Task: estimate the ML-r²SCAN+U result for ScZr3O8 [P-1].
Answer: bulk modulus B 173 GPa

Q: What does ML-DFT-r2SCAN give for Pd and Sb on each other's sites in PdInSb [P42/mmc] (charge: 0)?
A: The E_f (close antisite pair) is 1.91 eV.

Task: estimate the ML-r²SCAN+rVV10 result for amorphous Sn78Mg22 oxide (remark: a learned potential made the glass).
Answer: Young's modulus E 129 GPa

Task: estimate the ML-DFT-HSE06 result for CoFe₂O₆Rb₂ [Cm].
Answer: estimated bandgap 2.68 eV